A fitted model's guesses (not calculations)

SrNb₄O₆(001) [P4/mmm] on IrP₃(100) [Im-3]; ML-r2SCAN+rVV10 (remark: this method failed a lab check); interface separation energy: 1.52 J m⁻²
CaTiO₃(001) [Pnma] on Pt₃Te₄(0001) [R-3m]; ML-r2SCAN+rVV10 (remark: this method failed a lab check); interface separation energy: 0.42 J m⁻²
Al₂O₃(100) [C2/m] on Ge₃N₄(10-10) [P31c]; ML-r2SCAN+rVV10 (remark: this method failed a lab check); interface separation energy: 1.14 J m⁻²
Cu₂CdSnS₄(001) [I-42m] on MgAl₂O₄(100) [Fd-3m]; ML-r2SCAN+rVV10 (remark: this method failed a lab check); interface separation energy: 0.96 J m⁻²